Estimates for ideal, clean interfaces

1. CuAu-I-type MnPt(101)/orthorhombic Sr₂Si(010) stack: surrogate r2SCAN+rVV10 (remark: this method failed a lab check: work of separation) work of separation 2.11 J/m²